Estimated by a model fitted to DFT

| formula | functional | remark | work of separation [J/m²] |
|---|---|---|---|
| film of orthorhombic Nb2B3(010) on hexagonal titanium diboride (10-11) | surrogate r2SCAN+rVV10 | - | 4 |
| film of tetragonal ditantalum boride (101) on L12 ScRh3(100) | surrogate r2SCAN+rVV10 | - | 5.56 |
| film of orthorhombic hafnium pentatelluride (010) on β-BaO2H2(001) | surrogate r2SCAN+rVV10 | this method failed a lab check: work of separation | 0.28 |
| film of tetragonal zirconium silicon sulfide (001) on cubic scandium fluoride (100) | surrogate r2SCAN+rVV10 | this method failed a lab check: work of separation | 0.61 |
| film of orthorhombic Ag3Sn(100) on TiSi2-type RuAl2(111) | surrogate r2SCAN+rVV10 | this method failed a lab check: work of separation | 2.08 |
| P42/mnm TiO2(100) on R-3m KLaO2(0001) | surrogate r2SCAN+rVV10 | - | 0.39 |
| film of monoclinic zinc tungstate (110) on trigonal samarium oxysulfide (0001) | surrogate r2SCAN+rVV10 | - | 1.42 |
| film of spinel magnesium scandium sulfide (110) on orthorhombic Sr2SnS4(100) | surrogate r2SCAN+rVV10 | - | 1.15 |
| Pnma ZrGe(001) on Fm-3m Pt(110) | surrogate r2SCAN+rVV10 | - | 4.22 |
| V(110) on HfO2(110) (polar orthorhombic hafnia structure) | surrogate r2SCAN+rVV10 | this method failed a lab check: a work of adhesion's change between two substrates | 2.58 |
| film of tetragonal ditungsten boride (101) on monoclinic lanthanum tantalate (001) | surrogate r2SCAN+rVV10 | this method failed a lab check: work of separation | 2.09 |
| film of cubic YbHg(111) on 6H silicon carbide (0001)B | surrogate r2SCAN+rVV10 | this method failed a lab check: work of separation | 2.78 |
| film of orthorhombic BaPdS2(010) on hexagonal indium nitride (10-10) | surrogate r2SCAN+rVV10 | - | 1.55 |
| Im-3m Cs(110) on Pnma MoGe2(001) | surrogate r2SCAN+rVV10 | - | 1.27 |
| film of trigonal Ti3O(0001) on antifluorite diiridium phosphide (111) | surrogate r2SCAN+rVV10 | - | 5.27 |
| Fm-3m Al(110) on P6/mmm HfB2(0001) | surrogate r2SCAN+rVV10 | - | 3.8 |
| film of orthorhombic Cu3Sn(100) on hexagonal zinc oxide (10-10) | surrogate r2SCAN+rVV10 | this method failed a lab check: work of separation | 1.29 |
| bismuth(0001) coating on cadmium fluoride (111) | surrogate r2SCAN+rVV10 | this method failed a lab check: a work of adhesion's change between two substrates | 0.41 |
| CuPd(110) coating on hafnium monosilicide (111) | surrogate r2SCAN+rVV10 | this method has passed no lab check, and failed one on pairs that react | 3.58 |
| film of cubic LaMg(111) on tetragonal neodymium oxybromide (001) | surrogate r2SCAN+rVV10 | this method failed a lab check: work of separation | 0.53 |
| P6/mmm LaGa2(10-11) on R-3m Bi2Te2Se(0001) | surrogate r2SCAN+rVV10 | this method failed a lab check: work of separation | 0.67 |
| I-42m V3S(101) on Im-3m Ta(110) | surrogate r2SCAN+rVV10 | - | 4.2 |
| film of orthorhombic Ag2BaSnSe4(001) on antiperovskite K3OI(100) | surrogate r2SCAN+rVV10 | - | 0.82 |
| film of tetragonal zirconium dihydride (112) on cubic rubidium bromide (100) | surrogate r2SCAN+rVV10 | this method failed a lab check: work of separation | 0.72 |